According to ML-DFT-r2SCAN, AgNbMoO<sub>6</sub> [P312] has a hole mass (in the ab plane) of 1.36 m_e. According to ML-r²SCAN+rVV10, BaCaPF [P4/nmm] has a hole mass (in the ab plane) of 1.79 m_e. According to ML-r²SCAN+rVV10, Ba2N2O5Te2 [I4/mmm] has a hole mass (in the ab plane) of 0.75 m_e. At the ML-r²SCAN+rVV10 level, La<sub>2</sub>Zr<sub>2</sub>O<sub>5</sub>Te<sub>2</sub> [I4/mmm] shows a hole mass (in the ab plane) of 0.36 m_e.